Estimated by a model fitted to DFT

- ZnS(0001)A (P63mc) deposited on SnSe2(0001) (P-3m1): ML-estimated r2SCAN+rVV10 interfacial work of separation 0.18 J/m^2
- Cr3Si(100) (Pm-3n) deposited on Sb2Te3(0001) (R-3m): ML-estimated r2SCAN+rVV10 (remark: this method failed a lab check: work of separation) interfacial work of separation 2.02 J/m^2
- Im-3m Na(110) on I4/mcm Ta2Ni(110): ML-estimated r2SCAN+rVV10 interfacial work of separation 1.49 J/m^2
- Ce(001) on WC-terminated W2C(110): ML-estimated r2SCAN+rVV10 (remark: this method has passed no lab check, and failed one on pairs that react) interfacial work of separation 4.1 J/m^2